Source of all values: a machine-learned model estimating the named method's output, not calculations or measurements. Some random noise has been added.

Q: What is the ML-estimated HSE06 binding energy (positive = bound) for neutral pair from neutral constituents for Ag_i–Ru_i in zircon-type ZrSiO4? A: 0.0 eV.
System: a vacancy of As next to interstitial B in cubic BAs (F-43m); functional: ML-estimated HSE06; E_bind for neutral pair from neutral constituents (positive means attraction): about 5.91 eV.
Within ML-estimated HSE06, the pairing energy for neutral defects (energy cost of separating the pair) for a vacancy of P next to Nb on In's site in zinc-blende InP (F-43m) comes to 0.8 eV.
The complex binding energy (> 0 is attractive) for neutral pair from neutral constituents obtained with ML-estimated HSE06 for a defect pair of niobium substituting for silicon and phosphorus substituting for silicon (NbSi–PSi) in 3C-SiC (F-43m) is 1.31 eV.
The value we adopt for the ML-estimated HSE06 association energy (positive if bound) for neutral pair from neutral constituents of In on Cd's site next to Ta on Cd's site in zinc-blende CdTe (F-43m) is 0.3 eV.
Going by ML-estimated HSE06, the E_bind for neutral pair from neutral constituents (energy cost of separating the pair) for the (Sb(Ga) + C(N)) complex in alpha-GaN should be about 4.15 eV.
Note on the Y-N pair (YSi–NO) in ZrSiO4 (No. 141): binding energy (positive if they attract) (between neutral defects) with ML-estimated HSE06 is 1.5 eV.
[ML-estimated HSE06] The binding energy (separated minus paired, all defects neutral) for single-layer WS2 in which an empty S lattice site has captured the Hf adatom is 3.0 eV.
If ML-estimated HSE06 is used for Cr on Ge's site next to Sb on O's site in alpha-quartz GeO2 (P3121), the resulting association energy (energy cost of separating the pair) for neutral pair from neutral constituents is about 1.0 eV.
Method: ML-estimated HSE06; property: pairing energy for neutral defects (isolated defects minus complex); structure: a vacancy of O next to Ag on Al's site in α-Al2O3 (R-3c); value: about 6.8 eV.
The predicted binding energy of the complex (neutral defects, isolated defects minus complex) for Cl replacing O paired with interstitial Nb in tetragonal strontium titanate (I4/mcm, #140), using ML-estimated HSE06, is -0.1 eV.
As for the Li(La)-Nᵢ complex in rhombohedral perovskite lanthanum aluminium oxide, the binding energy Eb (> 0 is attractive) for neutral pair from neutral constituents with ML-estimated HSE06 comes out at 1.7 eV.
Note that the ML-estimated HSE06 binding energy of the complex (positive = bound) for neutral defects for P replacing O adjacent to S replacing O in bixbyite indium oxide (No. 206) is -0.2 eV.
What does ML-estimated HSE06 give for the E_bind for neutral pair from neutral constituents (> 0 is attractive) of Se on Te's site next to interstitial B in zinc-blende CdTe (F-43m)? 1.36 eV.
The value we adopt for the ML-estimated HSE06 complex binding energy for neutral pair from neutral constituents (positive means attraction) of interstitial Al next to interstitial S in alpha-SnO (P4/nmm) is 0.8 eV.
ML-estimated HSE06 association energy (energy released on pairing) for neutral defects for Al<sub>Zr</sub>–Bi<sub>O</sub> in HfZrO<sub>4</sub> (Pc, No. 7, atomically ordered alloy): about 3.8 eV.
